Surrogate-model predictions for possibly hypothetical materials (not calculations)

ML-HSE06 run on UCsO₃I in P2₁/m finished: estimated smallest direct band-gap energy E_g,dir = 2.56 eV